# Output of a DFT surrogate for known or invented materials

ML-r2SCAN with HSE06 band edges predicts that a PtSn$_{4}$ contact on Si(001) (remark: this method failed a lab check) has an electron barrier of 0.6 eV.
ML-r2SCAN with HSE06 band edges gives a NbIr$_{3}$ contact on CdTe(110) (remark: this method failed a lab check) an electron barrier of 0.1 eV.